| Crystal | Space group | Theory | Remark | Result |
|---|---|---|---|---|
| Sc8Ir7 | P4/mmm | ML-DFT-r2SCAN | - | rigidity modulus 72 GPa |
| P4/nmm HfSiS(001) on I4/mmm SrO2(001) | - | ML-r²SCAN+rVV10 with HSE06 band edges | this method failed a lab check | electron Schottky barrier 3.2 eV |
| Hg0.0625Mg0.9375Se–MgS0.25Se0.75 heterointerface on InP(110) | - | ML-HSE06 + SOC | this method failed a lab check | band offset VBM(first layer) − VBM(second layer) 0.3 eV |
| film of AlTa on a-ZrO2, with 4.5 O/nm² at the interface | - | ML-DFT-r2SCAN | a learned potential made the glass; this method failed a lab check | effective gate work function φ_m,eff 3.8 eV |